Surrogate-model predictions

Crystal & Method & Remark & Ideal work of separation [J m⁻²] \\
\hline
rutile-type IrO$_{2}$(101)/hcp Er(0001) junction & estimated r²SCAN+rVV10 & - & 5.79 \\
body-centered cubic V(100)/tetragonal MnF$_{2}$(110) junction & estimated r²SCAN+rVV10 & this method failed a lab check: work of separation & 2.02 \\
interface between Ca(001) and Ta-ended ε-Fe2N-structured Ta$_{2}$N(10$\bar{1}$1) & estimated r²SCAN+rVV10 & this method has passed no lab check, and failed one on pairs that react & 2.51 \\
interface between Ir(001) and O-ended delafossite-structured PtCoO$_{2}$(0001) & estimated r²SCAN+rVV10 & this method has passed no lab check, and failed one on pairs that react & 2.85 \\
tetragonal CuGaS$_{2}$(110)/cubic Cu$_{3}$VS$_{4}$(110) junction & estimated r²SCAN+rVV10 & - & 0.84 \\
Hf(0001) on WSi2(101) (molybdenum disilicide structure) & estimated r²SCAN+rVV10 & this method has passed no lab check, and failed one on pairs that react & 4.21 \\
tetragonal Bi$_{2}$O$_{2}$Te(101)/tetragonal LuPO$_{4}$(100) junction & estimated r²SCAN+rVV10 & - & 0.45 \\
fcc Cu(110)/rhombohedral RbErS$_{2}$(0001) junction & estimated r²SCAN+rVV10 & this method failed a lab check: work of separation & 0.35 \\
C49 ZrSi$_{2}$(001)/cubic LuPd(100) junction & estimated r²SCAN+rVV10 & - & 3.01 \\
γ-Ni(111)/tetragonal SrNb$_{4}$O$_{6}$(001) junction & estimated r²SCAN+rVV10 & - & 1.75 \\
interface between Au(111) and TiSi-ended Mn5Si3-structured Ti$_{5}$Si$_{3}$(10$\bar{1}$1) & estimated r²SCAN+rVV10 & this method has passed no lab check, and failed one on pairs that react & 3.09 \\
cubic AuZn(111)/orthorhombic SnS(100) junction & estimated r²SCAN+rVV10 & this method failed a lab check: work of separation & 0.84 \\
hexagonal ZrB$_{2}$(10$\bar{1}$1)/orthorhombic BaAg$_{2}$(011) junction & estimated r²SCAN+rVV10 & - & 1.74 \\
face-centered cubic Pt(111)/CrSi2-type TaGe$_{2}$(10$\bar{1}$1) junction & estimated r²SCAN+rVV10 & - & 3.9 \\
hexagonal WN(0001)/tetragonal ZrSiSe(001) junction & estimated r²SCAN+rVV10 & - & 1.67 \\
orthorhombic CaAg(010)/rhombohedral Al$_{2}$O$_{3}$(0001) junction & estimated r²SCAN+rVV10 & this method failed a lab check: work of separation & 2.26 \\
P21/m Ta2Se3(10-1) on P63/mmc PdTe(10-10) & estimated r²SCAN+rVV10 & - & 0.45 \\
full-Heusler Co$_{2}$MnSn(111)/trigonal PtSe$_{2}$(0001) junction & estimated r²SCAN+rVV10 & - & 2.01 \\
hexagonal YB$_{2}$(10$\bar{1}$1)/tetragonal CuAl$_{2}$(101) junction & estimated r²SCAN+rVV10 & - & 2.68 \\
orthorhombic RuB$_{2}$(110)/cubic Ge(111) junction & estimated r²SCAN+rVV10 & this method failed a lab check: work of separation & 2.2 \\
hexagonal close-packed Os(0001)/tetragonal Ba$_{2}$ZnN$_{2}$(110) junction & estimated r²SCAN+rVV10 & this method failed a lab check: work of separation & 2.17 \\
hexagonal ZrB$_{2}$(0001)/orthorhombic KO(111) junction & estimated r²SCAN+rVV10 & this method failed a lab check: work of separation & 0.7 \\
interface between Au(001) and bixbyite-structured Y$_{2}$O$_{3}$(110) & estimated r²SCAN+rVV10 & this method failed a lab check: a work of adhesion's change between two substrates & 1.05 \\
tetragonal NbAs(103)/bct In(001) junction & estimated r²SCAN+rVV10 & - & 1.36 \\